Predictions of a model fitted to DFT for known or invented materials (not first-principles results).

Task: estimate the ML-r²SCAN+rVV10 with HSE06 band edges result for the LiTa3O8(110)/GeSe(100) heterojunction.
Answer: valence band offset ΔE_v (positive if lower in GeSe) -4.17 eV